Estimated by a model fitted to DFT

surrogate hybrid DFT (HSE06) run on hexagonal germania, sulfur–silicon complex (S_O–Si_Ge) (remark: shallow levels aren't counted) finished: double donor level (+1/+2) below E_c = 4.17 eV
surrogate hybrid DFT (HSE06) run on wurtzite GaN in P63mc, C on N's site next to interstitial Fe (remark: shallow levels aren't counted) finished: triple donor level (+2/+3) below E_c = 2.99 eV